Estimates, from a fitted model

# ML-estimated effective mass of electrons [m₀]
MgAg0.95Sb0.9Te0.1: 0.39
Lu2CdSnS5: 0.59
Sc2Ir2S7: 1.0
TlI3O8: 1.0
Cd3InSBr7: 0.34
CaTeRuO6: 12
K5P4: 0.61
Zn2InGaCO7: 0.38
cubic Mn0.82Sn0.18Se (Fm-3m): 0.9
Co2HgSe4: 0.50